Estimates, from a fitted model

For each compound: ML-estimated volume per atom [Å³]; ML-estimated Debye temperature [K]; ML-estimated linear expansion coefficient [ppm/K]; ML-estimated ΔH_f [eV/atom]
SmScIn = 26.4 240 13 -0.51
Cd(ZnP)2 = 18.86 290 15 -0.30
H3IC2Se = 16.68 160 27 0.08
Ni0.6Cu0.4O = 9.56 440 11 -1.07
SeKCl7 [P-1] = 27.3 160 38 -0.72
In2SnSe4 = 26.3 190 16 -0.55
CaTi3Ni2W2O15 = 10.92 510 9 -2.60
HfCu2SiHgSe7 = 23.0 200 10 -0.63
Ag13Sn3YbS12Te4 = 24.6 160 12 -0.36
ReTe2B2Cl18 = 27.6 140 29 -0.79
Sc4SiSe3 = 20.3 370 13 -1.64
Na3V2BP4H2O17 = 10.88 520 14 -2.42
Cd4Se6Br6O13 = 19.14 190 23 -0.98
NiH4C6IP2Cl2 = 16.54 220 23 -0.07
Ca0.95Cu0.05Nb2O6 = 12.29 480 9 -3.05
Mg0.83Zn0.17WO4 = 10.99 430 8 -2.53
BaCaLaBiO6 = 15.50 360 10 -2.70
Tb6GaPd2Cl8 = 25.2 210 19 -1.93
LiPd2Se2 [I4/mmm] = 18.17 210 18 -0.57
Cs2NiAs2 = 32.1 140 28 -0.53
H5FO2 = 8.30 360 31 -1.23
CsSnOF3 = 17.75 250 19 -2.63
CoAsH3CO4 = 11.20 320 19 -0.96
Mo2BiN2 = 14.11 310 10 -0.30
GaCd2AgTe4 = 31.4 170 6.8 -0.39
K2Ga3AgSe6 = 27.3 190 19 -0.91
RbTl(MoO4)2 [R32] = 17.66 200 23 -1.80
CsHgC3O3N3 = 17.70 150 23 -0.55
MgMn6Al6 = 14.32 500 16 -0.22
CsB2ClO7 = 14.95 270 35 -1.39
Co4Ge14Yb5 = 17.68 270 14 -0.52
ScCo0.04Ni0.96Ge [Pnma] = 15.51 390 13 -0.84